amorphous Hf41Y36La23 oxide
functional: ML-r2SCAN+rVV10
remark: a learned potential made the glass
mass density: 7.15 g/cm3

amorphous Co51Fe32Hf17
functional: ML-r2SCAN meta-GGA
remark: a learned potential made the glass
mass density: 10.07 g/cm3